cubic zirconium iron hydride ZrFeH₃ (Pm3̄m) by ML-DFT (r2SCAN) => crystal binding energy relative to isolated atoms 3.78 eV atom⁻¹
monoclinic intermetallic ScPdPtSn (Cm) by ML-DFT (r2SCAN) => solar absorptance of an opaque sample 45.0 %